Machine-learning estimates, not calculations

| formula | functional | work of separation [J/m2] |
|---|---|---|
| hexagonal ZnO(101̄0) grown on orthorhombic Cs₂S₃(110) | estimated r2SCAN+rVV10 | 0.44 |
| F-43m TiCoSb(110) on P21/c La2SiO5(10-1) | estimated r2SCAN+rVV10 | 1.48 |